Neural-network predictions for real and hypothetical materials (not calculations).

[ML-r²SCAN] AlAsO4·H2O [P-1]: m_h* = 4.0 m_0